According to ML-r2SCAN with HSE06 band edges, Pt3Pb on gallium phosphide (100) (remark: this method failed a lab check) has a barrier height Φ_Bn of 1.32 eV.
At the ML-r2SCAN with HSE06 band edges level, MnAs on InP(001) (remark: this method failed a lab check) shows a barrier height Φ_Bn of 0.36 eV.
According to ML-r2SCAN with HSE06 band edges, AuIn2 on α-Ga2O3(11-20) (remark: this method failed a lab check) has a barrier height Φ_Bn of 0.67 eV.
According to ML-r2SCAN with HSE06 band edges, Hf on c-BN(110) (remark: this method failed a lab check) has a barrier height Φ_Bn of 3.45 eV.
According to ML-r2SCAN with HSE06 band edges, PdSn on gallium phosphide (100) (remark: this method failed a lab check) has a barrier height Φ_Bn of 1.33 eV.
At the ML-r2SCAN with HSE06 band edges level, LaZn on zinc selenide (001) (remark: this method failed a lab check) shows a barrier height Φ_Bn of 0.34 eV.
At the ML-r2SCAN with HSE06 band edges level, ScPd3 on AlGaSb2(110) (remark: this method failed a lab check) shows a barrier height Φ_Bn of 0.44 eV.
At the ML-r2SCAN with HSE06 band edges level, scandium diboride on silicon(111), with F segregated at the interface (remark: this method failed a lab check) shows a barrier height Φ_Bn of 0.34 eV.
At the ML-r2SCAN with HSE06 band edges level, CaAl2 on gallium arsenide (110) (remark: this method failed a lab check) shows a barrier height Φ_Bn of 0.49 eV.
According to ML-r2SCAN with HSE06 band edges, Y5Si3 on zinc selenide (001) (remark: this method failed a lab check) has a barrier height Φ_Bn of 0.46 eV.
According to ML-r2SCAN with HSE06 band edges, Er5Si3 on gallium nitride (10-10) (remark: this method failed a lab check; 4f levels left out) has a barrier height Φ_Bn of 0.76 eV.
According to ML-r2SCAN with HSE06 band edges, pentatantalum trisilicide on β-Ga2O3(001) (remark: this method failed a lab check) has a barrier height Φ_Bn of 0.28 eV.
At the ML-r2SCAN with HSE06 band edges level, MgAg on InAlAs2(110) (remark: this method failed a lab check) shows a barrier height Φ_Bn of 0.51 eV.
At the ML-r2SCAN with HSE06 band edges level, zirconium dodecaboride on cadmium sulfide (0001) (remark: this method failed a lab check) shows a barrier height Φ_Bn of -0.16 eV.
At the ML-r2SCAN with HSE06 band edges level, ScIr on 6H-SiC(000-1) (remark: this method failed a lab check) shows a barrier height Φ_Bn of 1.53 eV.
According to ML-r2SCAN with HSE06 band edges, ScSe on GaN(000-1) (remark: this method failed a lab check) has a barrier height Φ_Bn of 0.22 eV.